Surrogate-model predictions

Q: What does surrogate r2SCAN+rVV10 give for the hexagonal ScB2 (11-20)/hexagonal NbB2 (11-20) interface?
A: The work of separation (WoS) is 3.49 J/m².

Q: What does surrogate r2SCAN+rVV10 give for the tetragonal MgGeAs2 (100)/rhombohedral Ca2Pt3O8 (0001) interface?
A: The work of separation (WoS) is 1.21 J/m².

Q: What does surrogate r2SCAN+rVV10 give for the orthorhombic Zr3AlN (001)/tetragonal CoGa3 (100) interface?
A: The work of separation (WoS) is 2.89 J/m².

Q: What does surrogate r2SCAN+rVV10 give for the hexagonal Nb2GaC (0001)/cubic CaS (100) interface (remark: this method failed a lab check: work of separation)?
A: The work of separation (WoS) is 1.24 J/m².

Task: estimate the surrogate r2SCAN+rVV10 result for the tetragonal CrO2 (110)/orthorhombic BaAu2P4 (001) interface (remark: this method failed a lab check: work of separation).
Answer: work of separation (WoS) 1.3 J/m²

Task: estimate the surrogate r2SCAN+rVV10 result for the cubic AlSb (111)B/orthorhombic TlAgTe (001) interface.
Answer: work of separation (WoS) 0.71 J/m²

Task: estimate the surrogate r2SCAN+rVV10 result for P42/mnm MoO2(100) on Pm-3m SrTl(110).
Answer: work of separation (WoS) 1.51 J/m²

Task: estimate the surrogate r2SCAN+rVV10 result for the CoAl (110)/TaC (001) interface (remark: this method has passed no lab check, and failed one on pairs that react).
Answer: interfacial cleavage energy 2.84 J/m²

Q: What does surrogate r2SCAN+rVV10 give for the tetragonal YB4 (001)/tetragonal Cu2ZnGeS4 (110) interface (remark: this method failed a lab check: work of separation)?
A: The work of separation (WoS) is 1.74 J/m².

Q: What does surrogate r2SCAN+rVV10 give for Fm-3m Ir(100) on P21/c MoO2(010)?
A: The work of separation (WoS) is 2.41 J/m².

Q: What does surrogate r2SCAN+rVV10 give for Pm-3m LaMg(100) on I4/mcm Ta2Ni(211)?
A: The work of separation (WoS) is 2.68 J/m².

Q: What does surrogate r2SCAN+rVV10 give for the cubic NdTe (100)/orthorhombic BiF3 (010) interface (remark: this method failed a lab check: work of separation)?
A: The work of separation (WoS) is 1 J/m².

Task: estimate the surrogate r2SCAN+rVV10 result for the hexagonal TiB2 (10-12)/TiO2 (100) (P42/mnm) interface (remark: this method failed a lab check: work of separation).
Answer: work of separation (WoS) 2.21 J/m²

Task: estimate the surrogate r2SCAN+rVV10 result for the cubic Li (111)/tetragonal SrHBr (001) interface (remark: this method failed a lab check: work of separation).
Answer: work of separation (WoS) 0.28 J/m²

Task: estimate the surrogate r2SCAN+rVV10 result for I-42d CuInS2(110) on P213 FeSi(110).
Answer: work of separation (WoS) 1.47 J/m²

Task: estimate the surrogate r2SCAN+rVV10 result for the Li (110)/YPO4 (100) interface (remark: this method failed a lab check: a work of adhesion's change between two substrates).
Answer: interfacial cleavage energy 1.07 J/m²